All results below come from a machine-learned surrogate that estimates what the named method would give; none is a calculation or measurement. Some random noise has been added.

Density functional theory with surrogate r²SCAN puts the segregation energy per atom (most stable interface position minus a position inside the semiconductor) for interstitial iron at the interface of Si (111) with an overlayer of CoSi₂ (remark: an idealized interface) at -2.7 eV.
For reference, the surrogate r²SCAN best-site segregation energy for the lithium interstitial where amorphous Ga₀.₉Al₀.₁O₁.₅ meets Si (001) (remark: an idealized interface; a learned potential made the glass) is -2.2 eV.
In surrogate r²SCAN, the segregation energy per atom (most stable interface position minus a position inside the semiconductor) associated with the Cl_i defect at the buried interface of Hf-covered Ge (110) (remark: an idealized interface) is about -2.9 eV.
Result for Co on Ce's site next to interstitial Li in ceria (CeO2) (Fm-3m), surrogate HSE level, binding energy E$_{b}$ for neutral defects (> 0 is attractive): 2.7 eV.
With exchange and correlation described by surrogate r²SCAN, the dopant segregation energy (positive if the dopant prefers the semiconductor interior to every interface site) for an interstitial hydrogen atom located at the Si (111)/Os boundary (remark: an idealized interface) is -0.22 eV.
Applied to the vacancy-centred In3V cluster in Si-I, surrogate HSE gives the total binding energy (energy released on assembling the neutral cluster from isolated neutral defects) as about 5.1 eV.
We consider antimony on the Si sublattice in the interfacial region of Mo₃Ge/Si (110) (remark: an idealized interface), for which the surrogate r²SCAN energy of segregation (dopant at the optimal interface site minus dopant in the semiconductor) is about -1.0 eV.
Based on surrogate r²SCAN, the segregation energy (minimum dopant energy over interface sites minus its energy within the semiconductor) for chromium at an interstitial site in the interfacial region of Ir/Si (111) (remark: an idealized interface) is estimated at -1.44 eV.
Turning to the H-Mo pair (H_N–Moᵢ) in GaN, the surrogate HSE binding energy (positive if they attract) (between neutral defects) amounts to 3.8 eV.
